Estimated by a model fitted to DFT

{"formula": "ZrTe3(10-1)/ScPd3(110) junction", "xc": "ML-estimated r2SCAN+rVV10", "work of separation [J/m²]": 2.14}
{"formula": "TaO2(101)/Ni(100) junction", "xc": "ML-estimated r2SCAN+rVV10", "work of separation [J/m²]": 3.28}